Wherever a method is named below, the value is a machine-learned estimate of what it would give, not a calculation or measurement. Some random noise has been added.

We report the ML-predicted r2SCAN+rVV10 relaxed film-substrate work of separation for CrB-type VB(101) coated with Sc(0001), with 1.5e14 Mn atoms per square centimetre at the boundary (remark: this method has passed no lab check, and failed one on pairs that react) as 3.9 J/m².
In this work, the separation energy per unit area (after relaxation, impurity kept on the side that minimizes the energy) for an overlayer of Os(0001) on Co2Si-type Ni2Si(210) with 8.9 atoms/nm² of S at the buried interface (remark: not checked against measurements) at the ML-predicted r2SCAN level is 0.6 J/m².
Result for WSi-ended W5Si3-type W5Si3(110) coated with Al3Sc(111), with Cl impurities at 1.3e15 cm⁻² at the boundary (remark: not checked against measurements), ML-predicted r2SCAN level, relaxed work of adhesion: about 1.8 J/m2.
At the ML-predicted r2SCAN+rVV10 level, the work of separation after relaxation for TiAl(101) in contact with HfO2(110) (polar orthorhombic hafnia structure) across an interface containing Mn at 8.2 atoms per nm² (remark: this method failed a lab check: a work of adhesion's change between two substrates) is about 2.0 J/m².
The entry for a film of Co(0001) on X2 oxyorthosilicate-type Y2SiO5(-111) with 1.1e15 S atoms per square centimetre at the interface (remark: not checked against measurements) records the ML-predicted r2SCAN impurity-modified work of separation as 0.1 J/m2.
The ML-predicted r2SCAN+rVV10 data give the work of adhesion (energy per area to part the interface into relaxed surfaces, leaving the impurity where the energy is lower) for Ta2C(01-11) (anti-CdI2 structure) covered first with 11.5 H atoms per square nanometre and then with CuAu(101) (remark: this method has passed no lab check, and failed one on pairs that react) as 1.8 J/m².
If ML-predicted r2SCAN is used for an interface holding B at 10.9 atoms per nm² between Ga(010) and ThO2(110) (fluorite structure) (remark: not checked against measurements), the resulting work of adhesion (energy per area to part the interface into relaxed surfaces, leaving the impurity where the energy is lower) is about 0.98 J/m2.
At the ML-predicted r2SCAN+rVV10 level, the interfacial work of separation (both surfaces relaxed, impurity retained by the one that binds it more strongly) for the CuAu(101)/SiC(10-10) (4H structure) interface with 0.20 ML of Zr (remark: this method failed its lab check) is 3.06 J/m².
Within the ML-predicted r2SCAN approximation, the relaxed separation work (lower of the values for leaving the impurity on the film or on the substrate) for Cr(110) on TaN(10-10) (tungsten carbide structure) with an amount of O equivalent to 2/3 ML trapped beneath the film (remark: not checked against measurements) takes the value about 0.4 J/m².
